None of the values below was calculated or measured; each is a machine-learned estimate of what the named method would yield. Some random noise has been added.

For a system consisting of a vacancy of Ge next to La on Ge's site in zinc-blende SiGe (F-43m, an ordered alloy), the surrogate HSE06 E_bind (neutral defects, energy cost of separating the pair) is about 3.07 eV.
In the case of the In (101)/ZnO (11-20) stack with H at an areal density of 12.1 nm^-2 between the layers (remark: not checked against measurements), the relaxed work of separation (cost per unit area of detaching the film, with the impurity on the more favourable face) from surrogate r²SCAN is about 0.15 J/m^2.
If surrogate r²SCAN is used for Ir (111) bonded to VN (001) with Cl at a dose of 8.7e14 cm^-2 in between (remark: not checked against measurements), the resulting relaxed work of adhesion is 0.58 J/m^2.
For an interstitial S atom at the interface of YTe on Si (111) (remark: an idealized interface), the surrogate r²SCAN segregation energy (energy change on moving the dopant from inside the semiconductor to its most stable interface site) is -5.6 eV.
